Approximate values from a learned model for real and hypothetical materials (not first-principles results).

When CuScSeS (P3m1) is calculated with ML-r2SCAN, the ΔE_f is -1.39 eV per atom.